Surrogate-model predictions

Task: estimate the surrogate r2SCAN result for As migration by the interstitial mechanism in ZnSe in F-43m (zinc-blende, charge +1).
Answer: migration barrier 0.56 eV

Task: estimate the ML-HSE06 result for diffusion of lanthanum-site arsenic via lanthanum vacancies in hexagonal lanthana (-1 charge state).
Answer: migration barrier 2.16 eV

Q: What does surrogate r2SCAN give for hafnium interstitial migration in 4H-silicon carbide (+1 charge state)?
A: The migration barrier is 2.13 eV.

Task: estimate the ML-predicted HSE06 result for molybdenum interstitial migration in monoclinic zirconium dioxide (+3 charge state).
Answer: migration barrier 2.48 eV